Surrogate-model predictions for materials that may not exist (not simulated directly).

C2/m Al2O3(100) on F-43m AlSb(100), fit 2 was studied in ML-r2SCAN+rVV10 with HSE06 band edges, where its barrier height for holes going from Al2O3 to AlSb equals -4.40 eV.
NiCuCrBa2O5 (P1) was studied in ML-r2SCAN meta-GGA, where its average electron effective mass equals 5.9 m₀.
Within ML-r2SCAN with HSE06 band edges, ZnO(0001) covered by BaGe (remark: this method failed a lab check) is found to have an n-SBH of -0.79 eV.
Within ML-r2SCAN and r2SCAN+rVV10, Bi8InBa10P (P213) is found to have an ε(0) of 19.5.